ML-r²SCAN+U gives Mn2Nd2O7 (Fd-3m) a distance to the next conduction band of its spin of 0.1 eV.
ML-r²SCAN+U predicts that potassium manganese fluoride (Pnma) has a distance to the next conduction band of its spin of 1.2 eV.
ML-r²SCAN+U predicts that Ba2MnAl2Si4BO16 (P-1) has a distance to the next conduction band of its spin of 0.7 eV.
ML-DFT-r2SCAN gives BaNd2MnS5 (I4/mcm) a distance to the next conduction band of its spin of 0.4 eV.
ML-r²SCAN+U predicts that MnRhNbO6 (P4_2nm) has a distance to the next conduction band of its spin of 0.1 eV.
ML-DFT-r2SCAN gives Na3ScCr2S6 (C2/m) a distance to the next conduction band of its spin of 0.0 eV.
ML-r²SCAN+U predicts that MnNi3Ag4Sn3O14 (P-1) has a distance to the next conduction band of its spin of 0.4 eV.
ML-r²SCAN+U gives MgNi4CoO8 (P-1) a distance to the next conduction band of its spin of 0.2 eV.
ML-r²SCAN+U predicts that ScMn4CuO10 (P2/m) has a distance to the next conduction band of its spin of 0.2 eV.
ML-DFT-r2SCAN predicts that KUGaSe4 (P2_1/m) has a distance to the next conduction band of its spin of 0.0 eV.
ML-DFT-r2SCAN predicts that La9Sm6Al5Ni5Se14S21 (P6_3) has a distance to the next conduction band of its spin of 0.0 eV.
ML-DFT-r2SCAN gives NaTmMo2O8 (P4/nnc) a distance to the next conduction band of its spin of 0.0 eV.